orthorhombic Ba₂ZnBi₂(010)/monoclinic In₂Ge₂O₇(010) stack; ML-r²SCAN+rVV10 with HSE06 band edges; valence band lineup (Ba₂ZnBi₂ measured from In₂Ge₂O₇): 4.1 eV